Machine-learning estimates, not calculations

tetragonal TaP(001) with an orthorhombic HfSi(210) overlayer
functional: estimated r2SCAN+rVV10
work of separation: 3.94 J/m²

Cmcm CaAg(010) on Cmcm SrSn(010)
functional: estimated r2SCAN+rVV10
work of separation: 0.92 J/m²

rhombohedral NaLuS$_{2}$(10$\bar{1}$4) with a rhombohedral CaCN$_{2}$(01$\bar{1}$2) overlayer
functional: estimated r2SCAN+rVV10
work of separation: 0.57 J/m²

interface between Ce(001) and KMgF$_{3}$(110)
functional: estimated r2SCAN+rVV10
remark: this method failed a lab check: a work of adhesion's change between two substrates
work of separation: 0.94 J/m²

WC-type MoP(10$\bar{1}$1) with a bcc Cs(110) overlayer
functional: estimated r2SCAN+rVV10
work of separation: 1.06 J/m²

zinc-blende AlSb(100) with a monoclinic Co$_{2}$Al$_{9}$(001) overlayer
functional: estimated r2SCAN+rVV10
remark: this method failed a lab check: work of separation
work of separation: 2.34 J/m²

Pm-3m LaSn3(110) on Pm-3m CsPbCl3(110)
functional: estimated r2SCAN+rVV10
remark: this method failed a lab check: work of separation
work of separation: 0.68 J/m²

tetragonal Mo$_{3}$B$_{2}$(100) with an orthorhombic FeAl$_{3}$Si$_{2}$(100) overlayer
functional: estimated r2SCAN+rVV10
work of separation: 4.18 J/m²

Fm-3m VN(100) on Pm-3m Ti3InN(110)
functional: estimated r2SCAN+rVV10
work of separation: 3.87 J/m²

hexagonal WC(10$\bar{1}$0) with a L12 CuAu$_{3}$(111) overlayer
functional: estimated r2SCAN+rVV10
work of separation: 2.44 J/m²

P6/mmm TaB2(10-12) on P-3m1 Ta2C(0001)
functional: estimated r2SCAN+rVV10
work of separation: 4.91 J/m²

YNiSb(110)/RbLaS₂(10-14)
functional: estimated r2SCAN+rVV10
work of separation: 0.86 J/m²

interface between Pb(111) and Mo-ended Mo$_{3}$Si(001)
functional: estimated r2SCAN+rVV10
remark: this method has passed no lab check, and failed one on pairs that react
work of separation: 2.13 J/m²

cubic LuMg(100) with a tetragonal Ti$_{5}$Te$_{4}$(110) overlayer
functional: estimated r2SCAN+rVV10
work of separation: 1.69 J/m²

hexagonal Pm(0001) with a bcc Na(100) overlayer
functional: estimated r2SCAN+rVV10
work of separation: 0.82 J/m²

tetragonal CuAlS$_{2}$(110) with a bcc Cr(110) overlayer
functional: estimated r2SCAN+rVV10
remark: this method failed a lab check: work of separation
work of separation: 2.04 J/m²

orthorhombic Ag$_{3}$Sn(100) with a tetragonal TaP(101) overlayer
functional: estimated r2SCAN+rVV10
work of separation: 2.07 J/m²

cubic FeNi$_{3}$(100) with an orthorhombic BaPd(010) overlayer
functional: estimated r2SCAN+rVV10
work of separation: 1.83 J/m²

tetragonal Nb$_{5}$Si$_{3}$(110) with a cubic ScAl$_{3}$(110) overlayer
functional: estimated r2SCAN+rVV10
work of separation: 3.24 J/m²

I41/amd Sn(101) on Pm-3m Sr3BiN(110)
functional: estimated r2SCAN+rVV10
remark: this method failed a lab check: work of separation
work of separation: 1.19 J/m²

rock-salt PaAs(100) with a hexagonal Pt$_{2}$Si$_{3}$(10$\bar{1}$0) overlayer
functional: estimated r2SCAN+rVV10
work of separation: 1.9 J/m²

trigonal Pr$_{2}$O$_{2}$S(0001) with an orthorhombic BaSi$_{2}$O$_{5}$(100) overlayer
functional: estimated r2SCAN+rVV10
work of separation: 0.46 J/m²

Pnnm PtGe2(110) on Fm-3m NbN(100)
functional: estimated r2SCAN+rVV10
work of separation: 1.42 J/m²

I4/mcm Mo2B(211) on Im-3m Fe(110)
functional: estimated r2SCAN+rVV10
work of separation: 5.19 J/m²